Estimates for ideal, clean interfaces

MoC(11-20) grown on Ba$_2$TiSi$_2$O$_8$(100) by ML-predicted r2SCAN+rVV10 (remark: this method failed a lab check: work of separation) -> interface separation energy 1.4 J/m^2
TmIn$_3$(110) grown on TaN(11-20) (P-6m2) by ML-predicted r2SCAN+rVV10 -> interface separation energy 2.7 J/m^2